{"formula": "Pm-3m YMg(111) on Pnma LaBO3(011)", "xc": "ML-r2SCAN+rVV10", "remark": "this method failed a lab check", "interface separation energy [J/m^2]": 1.37}
{"formula": "Imm2 Cu2GeTe3(010) on Pnma LaRhO3(001)", "xc": "ML-r2SCAN+rVV10", "remark": "this method failed a lab check", "interface separation energy [J/m^2]": 1.14}
{"formula": "orthorhombic NdRhO3(100) on rhombohedral KLaO2(10-14)", "xc": "ML-r2SCAN+rVV10", "remark": "this method failed a lab check", "interface separation energy [J/m^2]": 1.16}
{"formula": "cubic SrO(100) on cubic GaAs(110)", "xc": "ML-r2SCAN+rVV10", "remark": "this method failed a lab check", "interface separation energy [J/m^2]": 0.45}
{"formula": "I-4 Ni3P(110) on F-43m AlAs(110), fit 2", "xc": "ML-r2SCAN+rVV10", "remark": "this method failed a lab check", "interface separation energy [J/m^2]": 1.43}
{"formula": "P4/mmm TiAlN2(110) [rock salt (100)] on Pbcn Mo2C(010)", "xc": "ML-r2SCAN+rVV10", "remark": "this method failed a lab check", "interface separation energy [J/m^2]": 3.62}
{"formula": "monoclinic As2S3(010) on spinel MgSc2S4(110)", "xc": "ML-r2SCAN+rVV10", "remark": "this method failed a lab check", "interface separation energy [J/m^2]": 0.40}
{"formula": "tetragonal Ba2OTe(001) on cubic antiperovskite Sr3BiN(110)", "xc": "ML-r2SCAN+rVV10", "remark": "this method failed a lab check", "interface separation energy [J/m^2]": 0.42}
{"formula": "I-4 ZnAl2Se4(100) on I4/mmm Ca4Bi2O(001)", "xc": "ML-r2SCAN+rVV10", "remark": "this method failed a lab check", "interface separation energy [J/m^2]": 0.30}
{"formula": "P213 OsSi(100) on Pm-3m TlBr(110)", "xc": "ML-r2SCAN+rVV10", "remark": "this method failed a lab check", "interface separation energy [J/m^2]": 1.05}
{"formula": "cubic GaP(100) on tetragonal CuMnAs(001)", "xc": "ML-r2SCAN+rVV10", "remark": "this method failed a lab check", "interface separation energy [J/m^2]": 2.78}
{"formula": "monoclinic AlNbO4(20-1) on cubic Si(111), coincidence cell 2", "xc": "ML-r2SCAN+rVV10", "remark": "this method failed a lab check", "interface separation energy [J/m^2]": 1.10}
{"formula": "P-62m Pd2Si(11-21) on I-42m Cu2HgSiTe4(001)", "xc": "ML-r2SCAN+rVV10", "remark": "this method failed a lab check", "interface separation energy [J/m^2]": 1.07}
{"formula": "rhombohedral RbTbSe2(0001) on monoclinic Al2O3(100)", "xc": "ML-r2SCAN+rVV10", "remark": "this method failed a lab check", "interface separation energy [J/m^2]": 0.15}
{"formula": "hexagonal WN(0001) on trigonal PtSe2(0001), coincidence cell 2", "xc": "ML-r2SCAN+rVV10", "remark": "this method failed a lab check", "interface separation energy [J/m^2]": 2.30}
{"formula": "face-centered cubic Al(100) on orthorhombic ScAlN2(010) [wurtzite (10-10)], coincidence cell 2", "xc": "ML-r2SCAN+rVV10", "remark": "this method failed a lab check", "interface separation energy [J/m^2]": 1.98}
{"formula": "Aem2 Ta3S2(010) on I41/amd BaCu2O2(001)", "xc": "ML-r2SCAN+rVV10", "remark": "this method failed a lab check", "interface separation energy [J/m^2]": 0.66}
{"formula": "hexagonal ZrB2(0001) on cubic SrS(100)", "xc": "ML-r2SCAN+rVV10", "remark": "this method failed a lab check", "interface separation energy [J/m^2]": 1.23}
{"formula": "tetragonal LiOH(001) on B3 BeTe(110)", "xc": "ML-r2SCAN+rVV10", "remark": "this method failed a lab check", "interface separation energy [J/m^2]": 0.13}
{"formula": "α-CaF2(111) on cubic Na2S(110), coincidence cell 3", "xc": "ML-r2SCAN+rVV10", "remark": "this method failed a lab check", "interface separation energy [J/m^2]": 0.48}
{"formula": "face-centered cubic Pt(100) on cubic Ir(100), coincidence cell 2", "xc": "ML-r2SCAN+rVV10", "remark": "this method failed a lab check", "interface separation energy [J/m^2]": 5.70}
{"formula": "P63/mmc Nb2AlC(10-10) on F-43m InP(110)", "xc": "ML-r2SCAN+rVV10", "remark": "this method failed a lab check", "interface separation energy [J/m^2]": 1.33}
{"formula": "tetragonal Zr3GeO8(001) on CuAl2-type FeSn2(100)", "xc": "ML-r2SCAN+rVV10", "remark": "this method failed a lab check", "interface separation energy [J/m^2]": 0.90}
{"formula": "α-SrTa2O6(100) on cubic ZnGa2O4(100), coincidence cell 2", "xc": "ML-r2SCAN+rVV10", "remark": "this method failed a lab check", "interface separation energy [J/m^2]": 2.76}
{"formula": "tetragonal Zr5Te4(110) on tetragonal Hf3Si2(100)", "xc": "ML-r2SCAN+rVV10", "remark": "this method failed a lab check", "interface separation energy [J/m^2]": 1.91}
{"formula": "NaCl-type KI(110) on ε-GaSe(0001)", "xc": "ML-r2SCAN+rVV10", "remark": "this method failed a lab check", "interface separation energy [J/m^2]": 0.17}
{"formula": "palmierite-type Ba3V2O8(0001) on orthorhombic Cu3AsS4(110)", "xc": "ML-r2SCAN+rVV10", "remark": "this method failed a lab check", "interface separation energy [J/m^2]": 0.43}
{"formula": "tetragonal MgF2(101) on antifluorite Na2O(111)", "xc": "ML-r2SCAN+rVV10", "remark": "this method failed a lab check", "interface separation energy [J/m^2]": 0.35}
{"formula": "orthorhombic SrSnO3(010) on hexagonal MoTe2(0001), coincidence cell 2", "xc": "ML-r2SCAN+rVV10", "remark": "this method failed a lab check", "interface separation energy [J/m^2]": 0.54}
{"formula": "F-43m BeSe(110) on Pna21 MgGeN2(010)", "xc": "ML-r2SCAN+rVV10", "remark": "this method failed a lab check", "interface separation energy [J/m^2]": 1.07}
{"formula": "tetragonal CdZnTe2(100) [zincblende (110)] on tetragonal BiOCl(001)", "xc": "ML-r2SCAN+rVV10", "remark": "this method failed a lab check", "interface separation energy [J/m^2]": 0.20}
{"formula": "cubic LaNi2(111) on hexagonal MoP(0001), coincidence cell 3", "xc": "ML-r2SCAN+rVV10", "remark": "this method failed a lab check", "interface separation energy [J/m^2]": 3.58}